A fitted model's guesses for possibly hypothetical materials (not first-principles results)

* Al2Ir (Cmcm), single Al ↔ Ir site swap, charge: 0: ML-r2SCAN meta-GGA antisite pair formation energy (nearby sites) 2.5 eV